{"compound": "reznitskyite (CaMgVO4F)", "method": "ML-DD-RSH-CAM with spin-orbit coupling", "estimated band gap [eV]": 7.74}